Wherever a method is named below, the value is a machine-learned estimate of what it would give, not a calculation or measurement. Some random noise has been added.

For a system consisting of Hf2Si (CuAl2 type) on SiGe(001) with interstitial Ta at the interface (remark: an idealized interface), the ML-predicted r2SCAN dopant segregation energy is about -2.34 eV.
Evaluating the energy of segregation (dopant at the optimal interface site minus dopant in the semiconductor) for substitutional Al on the Ge site sitting between the Mo3Ge film and the Ge(001) surface (remark: an idealized interface) with ML-predicted r2SCAN gives about -0.95 eV.
The short answer is that the ML-predicted r2SCAN interfacial work of separation (both surfaces relaxed, impurity retained by the one that binds it more strongly) for the interface between RuAl(110) and WC-ended ζ-Fe2N-type W2C(110) containing 2.5e14 atoms/cm² of F (remark: not checked against measurements) is 2.9 J/m².
As for an overlayer of Ga(010) on molybdenum disilicide-type WSi2(001) with 13.0 atoms of O per square nanometre at the buried interface (remark: this method has passed no lab check, and failed one on pairs that react), the work of separation after relaxation with ML-predicted r2SCAN+rVV10 comes out at about 1.0 J/m².
For a complex of an interstitial Ni atom and the Ge vacancy at nearest-neighbour separation in germanium, the ML-predicted HSE06 pair binding energy (energy of the isolated neutral defects minus that of the neutral pair) is 2.9 eV.
When the nearest-neighbour configuration of S substituting for O and the C_O substitutional defect in Al2O3 (C2/m) is treated with ML-predicted HSE06, the neutral-pair binding energy is -0.70 eV.
Method: ML-predicted r2SCAN; property: solute segregation energy (energy with the dopant at its preferred interface site less that with it in the semiconductor); structure: the Sn-on-Si substitution at the interface that Si(111) forms with YGa2 (remark: an idealized interface); value: -0.28 eV.
The ML-predicted HSE06 association energy (energy released on pairing, with all species neutral) for Mn at an interstitial site in the first coordination shell of one Zr atom in place of a host Ge atom in quartz-type GeO2 is 0.9 eV.
For a single O interstitial attached to a single B4V defect in silicon, the trapping energy (energy released when the neutral cluster binds one more neutral interstitial) expected from ML-predicted HSE06 is 2.1 eV.
ML-predicted r2SCAN | Sb(0001) bonded to TaSi2(10-11) (C40 structure) with 1.50 ML of Al in between (remark: not checked against measurements) | relaxed work of adhesion | 0.82 J/m2
If ML-predicted r2SCAN is used for the Cu(111)/Ti-ended Ti2SC(0001) (211 MAX structure) junction incorporating N at a dose of 8.1e14 cm^-2 (remark: not checked against measurements), the resulting relaxed separation work (lower of the values for leaving the impurity on the film or on the substrate) is 2.1 J/m2.
Note on In at a site normally held by Si at the interface between TaIr3 (relaxed from COD 1538001) and Si(001) (remark: an idealized interface): interfacial segregation energy (energy at the preferred interface site, taking the semiconductor interior as zero) with ML-predicted r2SCAN is -1.7 eV.
Q: What is the ML-predicted r2SCAN+rVV10 relaxed work of adhesion for Co(0001) on Ta3N5(011) (pseudobrookite structure) with 4.5e14 atoms/cm² of B trapped beneath the film (remark: this method failed its lab check)? A: 1.9 J/m².
The relaxed work of separation (cost per unit area of detaching the film, with the impurity on the more favourable face) for the Co(0001)/Sr-ended orthorhombic perovskite-type SrHfO3(101) stack with 5.3 atoms/nm² of N between the layers (remark: this method failed a lab check: a work of adhesion's change between two substrates), according to ML-predicted r2SCAN+rVV10, is 1.4 J/m².
With ML-predicted r2SCAN, the bulk-to-interface transfer energy (dopant energy at the best interface site minus that in the semiconductor) for H at an interstitial site placed at the V3Si-on-Si(110) interface (remark: an idealized interface) is -1.2 eV.
Result for an extra vanadium atom between lattice sites in the interfacial region of La (fcc)/Si(110) (remark: an idealized interface), ML-predicted r2SCAN level, interfacial segregation energy (energy at the preferred interface site, taking the semiconductor interior as zero): -2.01 eV.
ML-predicted HSE06 predicts the complex binding energy (sum of the two neutral formation energies minus that of the neutral pair) for the 1NN complex of Co on the B sublattice with a vacancy left by a missing B atom in zinc-blende BAs to be 2.0 eV.
For the nearest-neighbour pair of one Cu atom in an interstitial position and S on the Ge sublattice in SiGe (F-43m), ML-predicted HSE06 gives the pair binding energy (neutral charge states, negative if unbound) as about 0.97 eV.
